Estimated by a model fitted to DFT

compound & symmetry & system & method & remark & result \\
\hline
quartz-type germanium dioxide & - & As-Sc pair (AsO–ScGe) & surrogate DFT-HSE06 & shallow levels aren't counted & transition level ε(2+/+) measured from the VBM 2.32 eV \\
wurtzite GaN & P63mc & Li on Ga's site next to Sn on Ga's site & ML-predicted DFT-HSE06 & shallow levels aren't counted & transition level ε(+/0) measured from the VBM 0.22 eV \\
monoclinic ordered Hf0.5Zr0.5O2 & Pc, monoclinic & Be-La pair (BeHf–LaZr), ordered alloy & surrogate DFT-HSE06 & shallow levels aren't counted & transition level ε(+/0) measured from the VBM 0.79 eV \\
HfSiO4 & I41/amd & vacancy of O next to interstitial Fe & estimated DFT-HSE06 & shallow levels aren't counted & transition level ε(5+/4+) measured from the VBM 0.94 eV \\
α-quartz silica & - & Sn-vacancy pair (SnSi–VO) & estimated DFT-HSE06 & shallow levels aren't counted & transition level ε(-/2-) measured from the VBM 7.49 eV \\
beta-gallium oxide & C2/m, monoclinic & C-I pair (CO–IO) & ML-predicted DFT-HSE06 & shallow levels aren't counted & transition level ε(3+/+) measured from the VBM 1.9 eV \\
monoclinic IGZO & P2/m, monoclinic & Ag-Sc pair (AgIn–ScGa), ordered alloy & estimated DFT-HSE06 & shallow levels aren't counted & transition level ε(-/2-) measured from the VBM 1.4 eV \\
monoclinic zirconia & - & P-Cu pair (P_Zr–Cu_i) & estimated DFT-HSE06 & shallow levels aren't counted & transition level ε(0/2-) measured from the VBM 4.48 eV \\
orthorhombic hafnium oxide & Pca21, orthorhombic & C-Cu pair (C_i–Cu_i) & ML-predicted DFT-HSE06 & shallow levels aren't counted & transition level ε(5+/+) measured from the VBM 2.95 eV \\
cubic yttrium oxide & - & Y-Cu pair (Y_O–Cu_i) & ML-DFT-HSE06 & shallow levels aren't counted & transition level ε(4+/2+) measured from the VBM 2.97 eV \\
β-silicon carbide & - & Be-Mn pair (Be_i–Mn_i) & ML-DFT-HSE06 & shallow levels aren't counted & transition level ε(4+/3+) measured from the VBM 0.03 eV \\
germanium & - & S-Cr pair (S_Ge–Cr_i) & ML-DFT-HSE06 & shallow levels aren't counted & transition level ε(2+/+) measured from the VBM 0.13 eV \\
aluminum nitride & - & Ti-K pair (Ti_Al–K_i) & ML-predicted DFT-HSE06 & shallow levels aren't counted & transition level ε(+/0) measured from the VBM 4.14 eV \\
zinc oxide & - & Mg-Mn pair (MgZn–MnZn) & ML-predicted DFT-HSE06 & shallow levels aren't counted & transition level ε(2+/+) measured from the VBM 0.19 eV \\
bixbyite indium oxide & - & Be-Zr pair (BeIn–ZrIn) & surrogate DFT-HSE06 & shallow levels aren't counted & transition level ε(2+/+) measured from the VBM 0.59 eV \\
silicon & - & As-Cu pair (As_Si–Cu_i) & estimated DFT-HSE06 & shallow levels aren't counted & transition level ε(2+/+) measured from the VBM 0.57 eV \\
rhombohedral perovskite lanthanum aluminate & - & Mn-Zn pair (MnAl–ZnAl) & ML-estimated DFT-HSE06 & shallow levels aren't counted & transition level ε(0/-) measured from the VBM 1.95 eV \\
zinc-blende CdTe & F-43m & Mg on Cd's site next to interstitial H & ML-estimated DFT-HSE06 & shallow levels aren't counted & transition level ε(+/-) measured from the VBM 1.36 eV \\
θ-alumina & C2/m, monoclinic & Be-Hf pair (BeAl–HfAl) & ML-predicted DFT-HSE06 & shallow levels aren't counted & transition level ε(0/-) measured from the VBM 6.06 eV \\
zinc-blende GaSb & F-43m & N on Sb's site next to interstitial K & ML-estimated DFT-HSE06 & shallow levels aren't counted & transition level ε(+/-) measured from the VBM 0.65 eV \\
cubic diamond (carbon) & - & N-Mn pair (N_C–Mn_i) & estimated DFT-HSE06 & shallow levels aren't counted & transition level ε(2+/+) measured from the VBM 1.04 eV \\
Cu2O & Pn-3m & B on Cu's site next to Te on O's site & estimated DFT-HSE06 & shallow levels aren't counted & transition level ε(+/0) measured from the VBM 1.16 eV \\
magnesium oxide & - & As-F pair (AsO–FO) & ML-predicted DFT-HSE06 & shallow levels aren't counted & transition level ε(6+/4+) measured from the VBM 0.08 eV \\
zinc selenide & - & W-N pair (W_Zn–N_i) & surrogate DFT-HSE06 & shallow levels aren't counted & transition level ε(0/-) measured from the VBM 2.05 eV \\